Machine-learning estimates.

We ran ML-r2SCAN on Al3In3SiCO4 (C2/c) and found that its resistivity at 300 K is 28 μΩ cm. We ran ML-r2SCAN+rVV10 with HSE06 band edges on the NiMnSb(110)/GaP(111)B contact (remark: this method failed a lab check) and found that its electron barrier is 1.4 eV.